Estimated by a model fitted to DFT

iron palladium (101)/hexagonal boron nitride (0001) junction by ML-predicted r²SCAN+rVV10 (remark: this method failed a lab check: work of separation) -> work of separation 0.4 J/m²
P-62m Pd2Ge(11-21) on Fd-3m TiW(110) [bcc (110)] by ML-predicted r²SCAN+rVV10 -> work of separation 4 J/m²